Estimates, from a fitted model

# ML-estimated coefficient of thermal expansion [10⁻⁶/K]; ML-estimated thermal conductivity [W/(m K)]; ML-estimated formation enthalpy [eV/atom]; ML-estimated Debye characteristic temperature [K]; ML-estimated bulk modulus [GPa]
MnCuS₂: 7.4 5.6 -0.63 267 71
Tm₀.₀₅Dy₁.₉₅Se₃: 12.5 1.19 -2.1 235 73
Te0.96Se0.04: 27.0 1.35 -0.02 152 20
LiCdSb: 18.5 3.12 -0.44 241 41
CeOs₂: 6.9 8.4 -0.26 192 190
FS: 37.7 1.95 -1.0 152 6.7
NbB₁.₇₉₁O₀.₁₉₉: 7.1 52 -0.9 765 280
LaRh13 (space group Fm-3c): 7.9 39.5 -0.09 385 230
Na₃GaN₂: 21.7 4.81 -0.33 432 59
CaCu3Ti3.79Fe0.21O12: 9.4 3.19 -2.6 631 220
Cu₂Fe₃Nb₃O₁₄: 6.9 2.58 -2.1 438 130
Ba₂Li₂SnC₂S₉: 19.1 1.00 -1.1 223 24
BaReSe₃: 14.2 0.75 -1.1 173 44
Co₀.₃Mn₀.₇: 14.2 14.2 -0.12 444 130
Sc₂SnGe₂ (space group P4/mbm): 14.8 16.2 -0.71 315 80
ZnNi3SnAu6F30: 20.7 1.41 -1.6 217 26
TaSnO₄: 5.5 3.10 -2.5 393 140
KEr(WO₄)₂: 10.1 2.92 -2.7 316 110
KRb₄Pd₂I₁₃: 41.5 0.52 -0.9 103 13
TmBe₁₃ (space group Fm3̄c): 8.7 52 -0.18 891 120
Sm₀.₉₈Ce₀.₀₂: 12.4 7.6 -0.03 164 37
Yb₄Sc₃Sb₃O₁₈: 6.9 3.59 -3.1 487 170
Hf₅Ga₂.₇₂Sn₀.₂₈: 9.8 7.1 -0.50 276 120
LiSrP: 16.0 3.54 -1.1 384 46